Estimates for ideal, clean interfaces

ML-predicted r²SCAN+rVV10 predicts that rhombohedral Sr2NI(0001)/tetragonal Ag2BaGeS4(100) has a work of separation of 0.64 J/m². ML-predicted r²SCAN+rVV10 gives hexagonal NbSe2(0001)/cubic NdB6(111) a work of separation of 0.86 J/m². ML-predicted r²SCAN+rVV10 gives hexagonal Ru(10-11)/C49 ZrSi2(021) a work of separation of 4.91 J/m². ML-predicted r²SCAN+rVV10 gives cubic ScAl3(100)/tetragonal PbTiO3(100) (remark: this method failed a lab check: work of separation) a work of separation of 2.13 J/m². ML-predicted r²SCAN+rVV10 predicts that hexagonal Zn(0001)/orthorhombic PtO2(100) (remark: this method failed a lab check: work of separation) has a work of separation of 2.91 J/m². ML-predicted r²SCAN+rVV10 gives cubic TaIr3(100)/cubic ZrN(100) a work of separation of 3.62 J/m². ML-predicted r²SCAN+rVV10 predicts that Pnma Ca3AsN(100) on P42/m PdS(110) has a work of separation of 1.35 J/m². ML-predicted r²SCAN+rVV10 predicts that P63/mmc V2GaC(0001) on I-42d AgAlTe2(110) (remark: this method failed a lab check: work of separation) has a work of separation of 2.42 J/m². ML-predicted r²SCAN+rVV10 gives Pm-3m NbRh3(110) on F-43m AlP(110) (remark: this method failed a lab check: work of separation) a work of separation of 3.59 J/m². ML-predicted r²SCAN+rVV10 gives rutile RuO2(100)/bcc Mo(111) a work of separation of 4.06 J/m². ML-predicted r²SCAN+rVV10 predicts that a Ce(111)/Pd2Si(10−11) stack (remark: this method has passed no lab check, and failed one on pairs that react) has a work of separation of 3.05 J/m². ML-predicted r²SCAN+rVV10 gives fcc Cu(100)/cubic LuNiSb(110) (remark: this method failed a lab check: work of separation) a work of separation of 2.59 J/m². ML-predicted r²SCAN+rVV10 gives face-centered cubic Ag(110)/cubic GeTe(111) (remark: this method failed a lab check: work of separation) a work of separation of 1.06 J/m². ML-predicted r²SCAN+rVV10 predicts that tetragonal Mo5Ge3(110)/α-Ta(110) has a work of separation of 4.45 J/m². ML-predicted r²SCAN+rVV10 predicts that cubic SrPd2(100)/cubic MgAg(111) has a work of separation of 2.42 J/m². ML-predicted r²SCAN+rVV10 gives tetragonal InGaAs2(100) [zincblende (110)]/tetragonal Cs2HgO2(001) a work of separation of 0.29 J/m².